Properties predicted by machine learning (not first-principles results):

Fe4Ga2B (I4/mcm), Ga_Fe + Fe_Ga antisite pair, charge: 0 / ML-DFT-r2SCAN / E_f (close antisite pair) 1.22 eV
Zr3S2 (I4/mmm), Zr_S + S_Zr antisite pair, charge: 0 / ML-r2SCAN+rVV10 / E_f (close antisite pair) 5.10 eV
MgZr6MnBe2As2 (P-1), Zr and As on each other's sites, charge: 0 / ML-DFT-r2SCAN / E_f (close antisite pair) 2.26 eV
Cs3As9P2 (Pbcn), P_As + As_P antisite pair, charge: 0 / ML-DFT-r2SCAN / E_f (close antisite pair) 0.30 eV
Li6PS5At (Cc), P and S on each other's sites, charge: 0 / ML-r2SCAN+rVV10 / E_f (close antisite pair) 3.24 eV
CaTiO3 (R-3), Ca and Ti on each other's sites, charge: 0 / ML-DFT-r2SCAN / E_f (close antisite pair) 2.45 eV
BaPt3Al2 (P6/mmm), Al and Pt on each other's sites, charge: 0 / ML-DFT-r2SCAN / E_f (close antisite pair) 2.15 eV
Fe13Ga3 (Pm-3m), Fe_Ga + Ga_Fe antisite pair, charge: 0 / ML-DFT-r2SCAN / E_f (close antisite pair) 0.04 eV